Calculated results with some random noise added

rhombohedral LaAlO3 (R-3c), N on O's site next to Sr on La's site by approximate HSE (remark: the host may rearrange around N_O–Sr_La(+1); the host may rearrange around N_O(+2)) → association energy ((N$_\text{O}$–Sr$_\text{La}$)$^{+}$ formed from N$_\text{O}^{2+}$ + Sr$_\text{La}^{-}$, positive = bound) 0.59 eV
zinc-blende SiGe, Ga$_\text{Si}$-B$_\text{Si}$, ordered alloy structure by approximate HSE (remark: B_Si–Ga_Si(-2) can rearrange into a lower defect; B_Si(-1) can rearrange into a lower defect) → association energy ((B$_\text{Si}$–Ga$_\text{Si}$)$^{2-}$ formed from B$_\text{Si}^{-}$ + Ga$_\text{Si}^{-}$, positive = bound) -0.5 eV
InGaZnO4 (P2/m), La migration by the interstitial mechanism, ordered crystalline, charge +3 by approximate HSE (remark: In r2SCAN another form that isn't compact lies up to 0.5 eV below the one that the barrier counts from) → migration barrier along [0 1 0] 2.11 eV
calcium fluoride (Fm-3m, #225), F$_\text{i}$-Na$_\text{Ca}$ by approximate HSE (remark: the host may rearrange around F_i(+1)) → association energy ((Na$_\text{Ca}$–F$_\text{i}$)$^{+}$ formed from Na$_\text{Ca}^{0}$ + F$_\text{i}^{+}$, positive = bound) 0.51 eV
zinc-blende ZnS (F-43m, #216), V$_\text{S}$-Cl$_\text{S}$ by approximate HSE (remark: the host may rearrange around Cl_S–v_S(-1)) → association energy ((Cl$_\text{S}$–V$_\text{S}$)$^{-}$ formed from Cl$_\text{S}^{+}$ + V$_\text{S}^{2-}$, positive = bound) 1.02 eV
4H-silicon carbide (P6$_{3}$mc, #186), Cl$_\text{C}$-Be$_\text{Si}$ by approximate HSE → association energy (Fermi level at the valence band maximum, positive = bound) 2.95 eV
ferroelectric orthorhombic hafnium oxide, Sr$_\text{Hf}$-Si$_\text{Hf}$ by approximate HSE (remark: the host may rearrange around Si_Hf–Sr_Hf(0)) → association energy ((Si$_\text{Hf}$–Sr$_\text{Hf}$)$^{0}$ formed from Si$_\text{Hf}^{0}$ + Sr$_\text{Hf}^{0}$, positive = bound) 1.72 eV
molybdenite (molybdenum disulfide) (P6$_{3}$/mmc, #194), Ti$_\text{Mo}$-C$_\text{S}$ by approximate HSE → association energy (Fermi level in the middle of the gap, positive = bound) -0.01 eV
gallium arsenide, Li$_\text{i}$-Si$_\text{As}$ by approximate HSE → association energy ((Si$_\text{As}$–Li$_\text{i}$)$^{0}$ formed from Si$_\text{As}^{-}$ + Li$_\text{i}^{+}$, positive = bound) 0.56 eV
aluminum nitride, Si$_\text{Al}$-B$_\text{Al}$ by approximate HSE → association energy ((B$_\text{Al}$–Si$_\text{Al}$)$^{2+}$ formed from B$_\text{Al}^{+}$ + Si$_\text{Al}^{+}$, positive = bound) -0.57 eV
silicon, Te$_\text{Si}$-Te$_\text{Si}$ by approximate HSE → (+/2+) double donor level above the valence band 0.44 eV
yttrium fluoride (Pnma, #62), Hf interstitial migration, orthorhombic, 4+ charge state by approximate r²SCAN (remark: The lowest form's or the saddle's largest moves, in the smaller cell and then in HSE06, add up to over 0.8 Å, so HSE06's value is less sure) → migration barrier along [0 1 0] 1.24 eV
β-gallium oxide (C2/m, #12), V$_\text{Ga}$-Si$_\text{Ga}$ by approximate HSE (remark: the host may rearrange around Si_Ga–v_Ga(+1); Si_Ga–v_Ga can rearrange into a lower defect; v_Ga can rearrange into a lower defect) → association energy ((Si$_\text{Ga}$–V$_\text{Ga}$)$^{+}$ formed from Si$_\text{Ga}^{+}$ + V$_\text{Ga}^{0}$, positive = bound) 0.95 eV
tin dioxide (P4$_{2}$/mnm, #136), Fe interstitial migration, rutile, 3+ charge state, unpaired electrons: 5 by approximate r²SCAN → migration barrier along [0 0 1] 0.5 eV
ZnTe (F-43m), Cu migration by the vacancy mechanism, zinc-blende, on Zn's site, paired with a vacancy of Zn, charge -2, unpaired electrons: 1 by approximate r²SCAN (remark: At the lowest form or the saddle a carrier is only weakly bound, and spreads over much of the supercell) → three-dimensional migration energy 0.87 eV
cadmium telluride, V$_\text{Cd}$-Ga$_\text{Cd}$ by approximate HSE → association energy (neutral pair from neutral constituents, positive = bound) 1.13 eV